These calculated values have been blurred a little, so none is exact.

Note on the interface of AlN on GaN(0001): valence band offset (AlN less GaN) with approximate HSE is -0.7 eV.
Using approximate HSE, we find that the valence band offset (Al0.25Ga0.75N less GaN) for the Al₀.₂₅Ga₀.₇₅N/GaN(0001) heterojunction is -0.18 eV.
Evaluating the valence band offset (AlN less GaN) for the AlN/GaN(0001) heterojunction with approximate r²SCAN gives about -0.24 eV.
Within approximate HSE, the valence band offset (Si0.75Ge0.25 less Si) for the interface of Si0.75Ge0.25 on Si(110) (remark: the alloy is an ordered stand-in) comes to about 0.2 eV.
